Estimated by a model fitted to DFT

Within ML-estimated r²SCAN+rVV10, I4/mcm W5Si3(100) on I4/mmm Ba2ZrS4(001) (remark: this method failed a lab check: work of separation) is found to have an interface separation energy of 1.33 J m-2.

Pm-3n V3Si(110) on Pm-3m Sc3InN(100) was studied in ML-estimated r²SCAN+rVV10, where its interface separation energy equals 3.53 J m-2.